Machine-learning estimates, not calculations

Calculations on the hcp Tl(0001)/rhombohedral Al₂O₃(0001) interface with estimated r2SCAN+rVV10 (remark: this method failed a lab check: work of separation) yield a work of separation of 0.8 J/m².
With estimated r2SCAN+rVV10, we obtain for the δ-Ni₂Si(001)/B2 VTc(100) interface a work of separation of 5 J/m².
With estimated r2SCAN+rVV10, we obtain for the tetragonal BaCu₂O₂(101)/rock-salt NiO(100) interface a work of separation of 0.9 J/m².
With estimated r2SCAN+rVV10, we obtain for Pm-3m Ba3SnO(111) on F-43m GaAs(111)B (remark: this method failed a lab check: work of separation) a work of separation of 2 J/m².